A fitted model's guesses (not calculations):

Calculations on rhombohedral O9Sb2W2 (space group R-3c) with ML-r²SCAN yield a G-modulus of 29 GPa.
Calculations on tetragonal BGaInNi3Pt3 (space group P4/n) with ML-r²SCAN yield a G-modulus of 48 GPa.
With ML-r2SCAN+rVV10, we obtain for SrTeF6 (space group P21/c) a G-modulus of 20 GPa.
Calculations on rhombohedral Ba4CaO12Os2Rh (space group R-3m) with ML-r2SCAN+U yield a G-modulus of 56 GPa.